Estimates for ideal, clean interfaces

We ran ML-predicted r2SCAN+rVV10 on cubic silver oxide (110) with a rock-salt lanthanum bismuthide (100) overlayer (remark: this method failed a lab check: work of separation) and found that its interfacial work of separation is 1.77 J/m².
We ran ML-predicted r2SCAN+rVV10 on orthorhombic Fe$_3$Al$_2$Si$_4$ (010) with a L10 NbIr (110) overlayer and found that its interfacial work of separation is 4.2 J/m².